Estimates, from a fitted model

Columns: ML-estimated volume per atom V₀ [Å³]; ML-estimated Debye temperature [K]; ML-estimated total thermal conductivity [W/(m K)]; ML-estimated shear modulus [GPa]
CaVSeO5F is 13.54 369 1.69 28.3
SrCdSb2 is 29.8 198 1.09 22.1
ZrSiS2 is 19.16 370 14.9 42.1
Cs2MnCl4 is 32.2 171 0.83 8.9
ZrNiGe is 15.57 444 6.7 87
HSr4(BN2)3 is 14.59 374 2.87 33.2
SrFeSiO4F2 (P21/c) is 11.95 449 2.85 45.8
orthorhombic KLi2Sb (Pmmn) is 26.5 265 2.98 14.6
H10PbC6Cl4O2 is 13.20 201 1.12 5.4
MoI4O is 32.6 123 0.97 8.7
Ba2Ca3Sb4O11 is 17.95 273 1.79 24.4
Sr3MnAs5 is 25.6 231 1.16 27.2
Ca7Ag44As23 is 19.35 196 5.7 23.8
orthorhombic Ga2Fe (Fddd) is 13.61 407 3.47 64
TlZnHSeO5 is 13.87 240 1.04 18.2
Ba9Sc6F2 is 41.0 150 1.23 9.4
Ni2AgAu is 13.92 259 78 47.2
HoGaPd2 is 17.77 224 18.9 34.0
Pt5PbAs is 16.69 198 11.4 44.6
Lu6TcN12 is 12.42 402 5.9 87
MgSn is 24.3 224 61 16.3
monoclinic MoH8C3SeCl6 (P21/c) is 15.64 197 1.32 5.6
Se3BrN4 is 20.6 164 1.94 7.0
orthorhombic Sr2Mg13Ru4 (Cmc21) is 22.1 303 18.2 27.4